AlAsSb (Sb content 18.75%)/GaSb, pseudomorphic on InP(110); ML-HSE06 + spin-orbit coupling (remark: this method failed a lab check); conduction-band offset (GaSb minus AlAs0.8125Sb0.1875): -0.03 eV